Estimates for ideal, clean interfaces

| crystal | theory | remark | work of separation [J/m²] |
|---|---|---|---|
| tetragonal MnF2(110) with a tetragonal NbP(001) overlayer | estimated r2SCAN+rVV10 | this method failed a lab check: work of separation | 2.04 |
| Fm-3m Al(100) on Cmcm NiB(111) | estimated r2SCAN+rVV10 | - | 2.65 |
| orthorhombic CaZrO3(100) with a tetragonal ZnGeAs2(110) overlayer | estimated r2SCAN+rVV10 | - | 1.2 |
| orthorhombic Ag3AsS4(010) with a tetragonal TiH2(101) overlayer | estimated r2SCAN+rVV10 | this method failed a lab check: work of separation | 1.24 |
| tetragonal Zr3GeO8(001) with a fluorite-type HgF2(111) overlayer | estimated r2SCAN+rVV10 | - | 1.88 |
| P4/mmm MnIr(112) on P63mc ZnO(11-20) | estimated r2SCAN+rVV10 | this method failed a lab check: work of separation | 2.11 |
| cubic V3Si(110) with a tetragonal V5Si3(110) overlayer | estimated r2SCAN+rVV10 | - | 5.74 |
| fcc Ag(111) with a CsCl-type YbIn(111) overlayer | estimated r2SCAN+rVV10 | - | 1.9 |
| TaN(10-11) (P-6m2) with an orthorhombic RuB2(001) overlayer | estimated r2SCAN+rVV10 | - | 3.8 |
| P-3m1 SiTe2(10-10) on Cmcm TaB(111) | estimated r2SCAN+rVV10 | - | 2.35 |
| α-MoGe2(001) with a tetragonal TaP(001) overlayer | estimated r2SCAN+rVV10 | - | 4.97 |
| cubic TmAu(110) with a cubic SrMg(100) overlayer | estimated r2SCAN+rVV10 | - | 1.69 |
| Pnnm NiSb2(010) on Pm-3m AuZn(100) | estimated r2SCAN+rVV10 | - | 1.63 |
| tetragonal NbTe4(100) with a cubic BaNbO3(110) overlayer | estimated r2SCAN+rVV10 | - | 0.95 |
| P63/mmc Os(0001) on R-3m Ba3P2O8(0001) | estimated r2SCAN+rVV10 | this method failed a lab check: work of separation | 0.54 |
| ilmenite-type CaSnO3(0001) with a fcc Rh(111) overlayer | estimated r2SCAN+rVV10 | this method failed a lab check: work of separation | 0.87 |